{"formula": "Y3Mg3Cr2Ga", "sg": "P-62m", "xc": "ML-DFT (r2SCAN)", "unscreened intraband plasma energy [eV]": 2.6}
{"formula": "Ni2AgTeO6", "sg": "P1", "xc": "ML-r²SCAN+U", "ratio of bulk to shear moduli (K/G)": 2.8}
{"formula": "TmAgS2", "sg": "I41md", "xc": "ML-DFT (r2SCAN)", "linear birefringence": 0.13}
{"formula": "LiIn3GeSe9", "sg": "C2/c", "xc": "ML-r²SCAN+rVV10", "estimated volume deformation potential of the minimum direct band gap [eV]": 0.7}